SrMn2Cs3Br9 (P4/nmm) by ML-r2SCAN+rVV10 → hole effective mass 3.7 m_0
LaSbO4 (C2/c), neutral Sb vacancy, Sb-rich by ML-r2SCAN → defect formation enthalpy ΔHf 9.73 eV
amorphous Si17Sb13As43Se27 by an ML model of a learned potential → density 4.22 g/cc
ZnZrHf2 (P2/m) by ML-r2SCAN → ΔHf -0.11 eV per atom
Al0.625Ga0.375As0.8125Sb0.1875/In0.3125Ga0.6875As on Si(001) by ML-HSE06 + spin-orbit coupling (remark: this method failed a lab check) → CBO (In0.3125Ga0.6875As − Al0.625Ga0.375As0.8125Sb0.1875) -0.23 eV
WRh2Ru4Zn3Mn2 (Cm), neutral Mn monovacancy (V(Mn)), Mn-rich by ML-r2SCAN → defect formation enthalpy ΔHf 2.22 eV
interface between HfGe2 and β-Ga2O3 (001) by ML-r2SCAN with HSE06 band edges (remark: this method failed a lab check) → Schottky barrier height for electrons -0.04 eV
ZrO2–crystalline Ta3TiN4 interface, with 7 interfacial O atoms per nm² by ML-r2SCAN (remark: a learned potential made the glass) → work of separation with slabs frozen at the interface geometry 4.66 J m⁻²
InPd5Sb (113) (P4/mmm) by ML-r2SCAN → surface energy per unit area 1.28 J m⁻²
SnGa2Cu2SiS8 (10-1) (C2) by an ML model of the study of adsorption in HSE06 (starting from r2SCAN's structures) → OH adsorption energy (HSE06) 0.35 eV
SnGe2O5 (P21/c), Bi on Sn's site by ML-HSE06 (remark: further charges may be stable) → ε(0/-) − Ev 2.57 eV
ZrF4 (P21/c), substitutional Sn impurity at the Zr site (Sn(Zr)) by ML-r2SCAN with HSE06 band edges (remark: further charges may be stable) → ε(+/0) − Ev 1.64 eV